Surrogate-model predictions

cubic HfMo2(100) on a tetragonal AgGaS2(101) substrate was studied in estimated r2SCAN+rVV10 (remark: this method failed a lab check: work of separation), where its work of separation per unit area equals 2.88 J m-2.
Within estimated r2SCAN+rVV10, cubic Fe3Al(100) on a rhombohedral TlSbTe2(10-14) substrate (remark: this method failed a lab check: work of separation) is found to have a work of separation per unit area of 2.39 J m-2.
Within estimated r2SCAN+rVV10, tetragonal CuPN2(110) on a rhombohedral SnSb2Te4(0001) substrate is found to have a work of separation per unit area of 0.51 J m-2.
cubic ZrB12(111) on a rhombohedral Bi(0001) substrate was studied in estimated r2SCAN+rVV10, where its work of separation per unit area equals 1.1 J m-2.
the TaN-terminated TaN(0001) (ε-TaN type)/Pt(001) interface was studied in estimated r2SCAN+rVV10 (remark: this method has passed no lab check, and failed one on pairs that react), where its interface separation energy equals 2.69 J m-2.
tetragonal WSi2(101) on a cubic NdHg(110) substrate was studied in estimated r2SCAN+rVV10, where its work of separation per unit area equals 2.54 J m-2.
Fm-3m TbAs(100) on P63/mmc K3As(0001) was studied in estimated r2SCAN+rVV10 (remark: this method failed a lab check: work of separation), where its work of separation per unit area equals 0.57 J m-2.
cubic ScNiSb(110) on a cubic BaF2(110) substrate was studied in estimated r2SCAN+rVV10, where its work of separation per unit area equals 1.03 J m-2.
cubic DyH2(111) on a cubic TbHg(110) substrate was studied in estimated r2SCAN+rVV10, where its work of separation per unit area equals 1.56 J m-2.
cubic NbN(100) on a hexagonal Nb4AlC3(0001) substrate was studied in estimated r2SCAN+rVV10, where its work of separation per unit area equals 3.05 J m-2.
Within estimated r2SCAN+rVV10, tetragonal MnF2(100) on a monoclinic SrAl4O7(110) substrate is found to have a work of separation per unit area of 1.22 J m-2.
cubic HoTl(110) on an orthorhombic SrSi6N8(110) substrate was studied in estimated r2SCAN+rVV10 (remark: this method failed a lab check: work of separation), where its work of separation per unit area equals 2.71 J m-2.